Throughout this document, values are a machine-learned model's estimates of what the named functional would produce, not calculations or measurements. Some random noise has been added.

The predicted dopant segregation energy (positive if the dopant prefers the semiconductor interior to every interface site) for an interstitial Sc atom at the buried interface of amorphous Ta0.7Ga0.3O2.2-covered Si(001) (remark: an idealized interface; a learned potential made the glass), using ML-r2SCAN, is about -4.1 eV.
With exchange and correlation described by ML-r2SCAN, the bulk-to-interface transfer energy (dopant energy at the best interface site minus that in the semiconductor) for an interstitial S atom at the junction of HfGe and Si(111) (remark: an idealized interface) is about -1.7 eV.
The ML-r2SCAN result for the segregation energy (negative when the best interface site is more stable than a site inside the semiconductor) of the YIr (relaxed from COD 1523282)/Si(001) interface with the Nb interstitial (remark: an idealized interface) is -1.4 eV.
ML-r2SCAN | a single N atom replacing Ge at the junction of Re and Ge(110) (remark: an idealized interface) | segregation energy (best interface site versus semiconductor bulk, negative values favour pile-up) | -2.9 eV
